# A fitted model's guesses for possibly hypothetical materials

1. monoclinic Cu$_{4}$SrBaTe$_{4}$ in P2$_{1}$/m, no. 11, temperature: 300: ML-r2SCAN+rVV10 isotopically pure average lattice thermal conductivity at 300 K (r2SCAN, BTE) 0.64 W/m-K
2. orthorhombic ZnNi$_{2}$O$_{5}$ in Pmmn, no. 59, absolute temperature 300 K: ML-r2SCAN+U κ$_{L}$ (isotopically pure) 8.9 W/m-K
3. monoclinic Nb$_{2}$SrO$_{6}$: ML-r2SCAN isotopically pure average lattice thermal conductivity at 300 K (r2SCAN, BTE) 4.3 W/m-K
4. monoclinic U$_{2}$Np$_{3}$Na$_{4}$S$_{2}$O$_{22}$ in P2/m, no. 10: ML-r2SCAN isotopically pure average lattice thermal conductivity at 300 K (r2SCAN, BTE) 1.26 W/m-K
5. triclinic WLiK$_{3}$O$_{5}$ in P-1, no. 2, absolute temperature 300 K: ML-r2SCAN κ$_{L}$ (isotopically pure) 1.04 W/m-K
6. tetragonal TaEuNaRbO$_{5}$ in P4/nmm, no. 129, absolute temperature 300 K: ML-r2SCAN κ$_{L}$ (isotopically pure) 3.12 W/m-K
7. monoclinic Al$_{2}$Ag$_{2}$SeS$_{3}$ in C2, no. 5: ML-r2SCAN isotopically pure average lattice thermal conductivity at 300 K (r2SCAN, BTE) 0.84 W/m-K
8. monoclinic Ba$_{2}$O$_{4}$ in C2/m, no. 12, temperature: 300: ML-r2SCAN isotopically pure average lattice thermal conductivity at 300 K (r2SCAN, BTE) 2.87 W/m-K
9. monoclinic In$_{2}$SiS$_{5}$ in P2$_{1}$, no. 4, absolute temperature 300 K: ML-r2SCAN+rVV10 κ$_{L}$ (isotopically pure) 1.93 W/m-K
10. Be2Sn2AsP3 in C2, temperature: 300: ML-r2SCAN isotopically pure average lattice thermal conductivity at 300 K (r2SCAN, BTE) 31.6 W/m-K
11. triclinic VCuKF$_{7}$ in P-1, no. 2, absolute temperature 300 K: ML-r2SCAN+U κ$_{L}$ (isotopically pure) 1.17 W/m-K
12. Ca3Zn2Cu2P4 in P-3m1, at 300 K: ML-r2SCAN κ$_{L}$ (isotopically pure) 5.8 W/m-K
13. In3Lu5O12 in R-3, temperature: 300: ML-r2SCAN isotopically pure average lattice thermal conductivity at 300 K (r2SCAN, BTE) 8.8 W/m-K
14. monoclinic SnH$_{2}$P$_{2}$O$_{7}$ in C2/c, no. 15, absolute temperature 300 K: ML-r2SCAN+U κ$_{L}$ (isotopically pure) 1.45 W/m-K
15. Na8MoWSe8S2 in P-1, at 300 K: ML-r2SCAN κ$_{L}$ (isotopically pure) 0.54 W/m-K
16. trigonal MgTlNaF$_{6}$ in P-31c, no. 163, absolute temperature 300 K: ML-r2SCAN+U κ$_{L}$ (isotopically pure) 2.09 W/m-K
17. KTlNiF6 in P-31c, at 300 K: ML-r2SCAN+U κ$_{L}$ (isotopically pure) 1.49 W/m-K
18. hexagonal Sr$_{5}$As$_{3}$H in P6$_{3}$/mcm, no. 193: ML-r2SCAN+rVV10 isotopically pure average lattice thermal conductivity at 300 K (r2SCAN, BTE) 1.35 W/m-K
19. cubic Y$_{4}$GeS$_{8}$ in F-43m, no. 216, absolute temperature 300 K: ML-r2SCAN κ$_{L}$ (isotopically pure) 3.15 W/m-K
20. monoclinic Gd$_{2}$Te$_{4}$O$_{11}$ in C2/c, no. 15: ML-r2SCAN isotopically pure average lattice thermal conductivity at 300 K (r2SCAN, BTE) 2.09 W/m-K
21. tetragonal SnZnMgSe$_{4}$ in I-4, no. 82, absolute temperature 300 K: ML-r2SCAN+rVV10 κ$_{L}$ (isotopically pure) 5.2 W/m-K
22. trigonal BaNaAsS$_{3}$ in P-3, no. 147, absolute temperature 300 K: ML-r2SCAN κ$_{L}$ (isotopically pure) 0.74 W/m-K
23. SrGa2CuBiS6 in Cmcm, at 300 K: ML-r2SCAN κ$_{L}$ (isotopically pure) 1.14 W/m-K
24. monoclinic GaTe$_{2}$P$_{2}$Se in P2$_{1}$/c, no. 14, temperature: 300: ML-r2SCAN isotopically pure average lattice thermal conductivity at 300 K (r2SCAN, BTE) 1.29 W/m-K